Q: What does ML-r2SCAN+rVV10 give for CuZn(110) on KBr(110) (rock salt structure) (remark: this method failed a lab check)?
A: The work of separation is 0.36 J m-2.

Q: What does ML-r2SCAN+rVV10 give for Ga(010) on OsO2(101) (rutile structure) (remark: this method failed a lab check)?
A: The work of separation is 2.10 J m-2.

Q: What does ML-r2SCAN+rVV10 give for Ir(111) on CaF2(110) (fluorite structure) (remark: this method failed a lab check)?
A: The work of separation is 0.56 J m-2.

Task: estimate the ML-r2SCAN+rVV10 result for Fe(110) on La-ended La2SiO5(010) (X1 oxyorthosilicate structure) (remark: this method failed a lab check).
Answer: work of separation 1.27 J m-2